# A fitted model's guesses for possibly hypothetical materials (not simulated directly)

Within ML-r²SCAN+rVV10, HoInCo6B3 (P-62m) is found to have a mean atomic volume of 11.0 Å³/atom.

Within ML-r²SCAN+rVV10, Ba16La8In6Co3Ag3 (R-3m) is found to have a lightness (L*) of 77.3.

Within ML-r²SCAN+rVV10, NbS2Cl2 (P-1) (at 300 kelvin) is found to have a volumetric heat capacity at constant volume of 1.67 MJ/(m³ K).

Within ML-r²SCAN+rVV10, ordered Cs0.5Rb1.5PtBrCl5 (Cmc21) is found to have a mean atomic volume of 29.1 Å³/atom.

Within ML-r²SCAN + SOC, LiBaPrSe3 (Pnma) is found to have a spin-orbit-induced spin splitting in the valence band of 0.00 meV.

K3Y2NpS6 (C2/m) was studied in ML-r²SCAN+rVV10 shifted to the HSE06 gap, where its n at 589 nm equals 2.38.

ordered Ba0.5Ca0.5As (P-62m) was studied in ML-r²SCAN+rVV10 and r²SCAN, where its thin-film piezo coefficient e31f (max.) equals 0.130 C m⁻².

Within ML-r²SCAN, Ba2Ti3Ga9CuNi3 (I-4m2) is found to have a modulus of elasticity of 118 GPa.

Ba3Ni2Sn7 (Cmmm) was studied in ML-r²SCAN, where its N(EF) with SOC equals 0.562 per eV per atom.

La2Br5F (Pm) was studied in ML-r²SCAN+rVV10 shifted to the HSE06 gap, where its direct absorption edge (α = 10 μm⁻¹) equals 5.30 eV.

Within ML-r²SCAN+rVV10 shifted to the HSE06 gap, Rb2CeCu2N4 (C2/m) is found to have a direct absorption edge (α = 10 μm⁻¹) of 1.84 eV.

Within ML-r²SCAN, Y4MnOS6 (P63mc) (at 300 K) is found to have a median heat-carrier MFP of 2.83 nm.

ZrTa2Fe2Sn3W (P-42m) was studied in ML-r²SCAN, where its magnetic transition temperature (MFA) equals 570 K.

Mn on V's site in TiV2O7 (Pa-3) was studied in ML-r²SCAN, against HSE06's band edges, where its ionisation energy of the defect's deepest level with respect to the closer band edge equals 1.46 eV.

TiSnZr6 (Amm2) was studied in ML-r²SCAN, where its minimum unscreened plasma frequency equals 1.99 eV.

Within ML-r²SCAN + SOC, Cs4K2U3S6O6 (P23) is found to have a SOC-induced conduction-band spin splitting of 0.1 meV.